P21/c Ba2TiO4(001) on Fd-3m Si(100); ML-r2SCAN+rVV10 (remark: this method failed a lab check); work of interfacial separation: 1.21 J m⁻²
hexagonal SrIn2P2(0001) contacted by cubic ZrB12(111); ML-r2SCAN+rVV10 with HSE06 band edges (remark: this method failed a lab check); φBn: 1.00 eV
Mn (space group I-43m, no. 217), dilute-limit Ti incorporation; ML-DFT (r2SCAN); solution energy referenced to the solute's elemental chemical potential: -0.53 eV
RbHfTiN3 (space group Cmcm, no. 63); ML-DFT (r2SCAN); valence-band hole effective mass: 0.59 m0
Cu(111) on NbC(001) (rock salt structure); ML-r2SCAN+rVV10 (remark: this method failed a lab check); work of separation (WoS): 2.38 J m⁻²
Ti2GeSc3(010) surface (space group Cmmm, no. 65); ML-DFT (r2SCAN); work function Φ: 3.42 eV
Ag2CaTiS4 (space group I-4, no. 82); ML-DFT (r2SCAN) (remark: without LO-TO splitting); maximum zone-center phonon frequency (no LO-TO splitting): 401 cm^-1
Li3AgO2 (space group Ibam, no. 72), Ca-for-Li substitution (Ca_Li); ML-r2SCAN with HSE06 band edges (remark: further charges may be stable); (0/+) CTL above the VBM: 2.52 eV
amorphous Nb0.33Si0.18O0.49 (ρ = 1.965 g/cm³); ML-r2SCAN+rVV10 (remark: a learned potential made the glass); energy of formation from the elements: -2.18 eV atom⁻¹
K4ZnSeO2 (space group P-1), temperature: 300; ML-DFT (r2SCAN); directionally averaged lattice thermal conductivity κl at 300 K for a monoisotopic composition (Peierls–Boltzmann equation, r2SCAN): 0.81 W/(m K)
CuS2/diamond(110) metal-semiconductor junction; ML-DFT (r2SCAN); energy per unit interface area: 3.89 J m⁻²
Ni8Al2Si (space group P4/mmm, no. 123); ML-DFT (r2SCAN); predicted bandgap energy: 0.00 eV